Predictions of a model fitted to DFT for real and hypothetical materials (not simulated directly):

ML-r²SCAN run on film of crystalline NbZrN2 on amorphous Al2O3 (remark: a learned potential made the glass) finished: unrelaxed work of adhesion = 1.16 J/m²
ML-r²SCAN+D3 run on amorphous Ge20Te7Se73 (remark: a learned potential made the glass) finished: ΔE_f = -0.09 eV/atom
ML-r²SCAN run on CdScS(AsS4) (space group C2/c) finished: electron effective mass m* = 0.73 mₑ
ML-r²SCAN run on La5Ir3In2 (space group I213) finished: ω_p = 1.82 eV
ML-r²SCAN run on MgCrO4 (103) (space group I-4), from the bulk band edges finished: ionization energy = 8.64 eV
ML-r²SCAN run on Y2NbC2 (space group C2/c) finished: ΔE_f = -0.55 eV/atom
ML-r²SCAN run on film of crystalline W3Ta on amorphous ZrO2 (remark: a learned potential made the glass; this method failed a lab check) finished: effective gate work function φ_m,eff = 3.90 eV
ML-r²SCAN+rVV10 with HSE06 band edges run on Pnnm CaCl2(110) on F-43m InP(100) finished: valence-band offset (CaCl2 minus InP) = -3.01 eV
ML-r²SCAN with HSE06's shift run on amorphous AlOxNy (O:N = 45:55) (remark: a learned potential made the glass; this method failed a lab check) finished: predicted E_g (Tauc) = 4.06 eV
ML-r²SCAN run on BaZnGe3P2S5O6 (space group P-1) finished: predicted electronic band gap = 3.10 eV
ML-r²SCAN and r²SCAN+rVV10 run on Li3HgSbAs4 (space group I4) finished: high-frequency relative permittivity = 14.0
ML-HSE06 run on GaSb (space group F-43m), Si-on-Ga substitution (Si(Ga)) (remark: further charges may be stable) finished: ε(0/+1) − E_v = 0.89 eV
ML-r²SCAN run on SeLa2In6 (space group P6/mmm) finished: shear modulus μ = 20.5 GPa
ML-r²SCAN+U run on LaMn2PaO8 (space group C2) finished: electron effective mass m* = 3.6 mₑ
ML-r²SCAN+rVV10 run on Au (111) on top of NbB (111) (remark: this method failed a lab check) finished: interface separation energy = 2.95 J/m²
ML-r²SCAN run on HfZr2Sn4Sb2 (space group C2) finished: predicted electronic band gap = 0.00 eV